Surrogate-model predictions

Sr(001) deposited on NbC(001) was studied in surrogate r²SCAN+rVV10 (remark: this method has passed no lab check, and failed one on pairs that react), where its work of separation equals 1.38 J m⁻².

Within surrogate r²SCAN+rVV10, rhombohedral RbLuSe2(0001) with a cubic DyH2(111) overlayer (remark: this method failed a lab check: work of separation) is found to have a work of separation of 0.16 J m⁻².

Within surrogate r²SCAN+rVV10, orthorhombic BaTiO3(010) with a hexagonal YSF(10-10) overlayer is found to have a work of separation of 1.17 J m⁻².

Within surrogate r²SCAN+rVV10, Pd(111) deposited on SnO(001) (remark: this method failed a lab check: a work of adhesion's change between two substrates) is found to have a work of separation of 2.29 J m⁻².